Estimates, from a fitted model

Each compound, then its ML-estimated energy gap [electron-volts]
yttrium silver copper telluride (YAg$_{0.1}$Cu$_{0.9}$Te$_2$): 0.93
zinc lead oxide (Zn$_{0.92}$Pb$_{0.08}$O): 3.07
bismuth nickel lithium oxide (BiNiLiO$_3$): 2.27
CrSNO [R3m]: 1.58
KLaSiS$_4$: 3.86
As$_{0.21}$P$_{0.79}$: 0.34
SnH$_5$CI$_{1.91}$Br$_{1.09}$N$_2$: 1.82
rubidium potassium iodide (Rb$_{0.9}$K$_{0.1}$I): 5.71
Fe$_2$SiP$_2$: 0.43
Ca$_7$B$_3$O$_9$F$_5$: 6.50
Si$_{0.8}$Ge$_{0.2}$O$_2$ [P4$_2$/mnm]: 7.27
Ag$_{0.17}$Cu$_{2.83}$PS$_4$: 2.37
aluminum rhenium oxide (Al$_2$ReO$_5$): 1.81
CsCl0.99I0.01 [Pm-3m]: 8.04
GaAgTe$_{0.1}$S$_{1.9}$: 2.56
AlC$_2$H$_6$Te$_{0.96}$Se$_{0.04}$Cl$_3$: 3.46
RuSe$_6$IH$_6$: 1.38
AgHg2InS4 [F-43m]: 1.00
Al0.92Ga0.08AgTe2: 2.12
NaVH$_2$O$_4$: 3.35
Ti$_5$CdAg$_2$P$_2$O$_8$: 1.08
mercury cadmium selenide (Hg$_{0.14}$Cd$_{0.86}$Se): 1.16
La$_4$Te$_3$S$_4$ [C2/m]: 1.31
Pb0.5Ge0.5Se: 0.79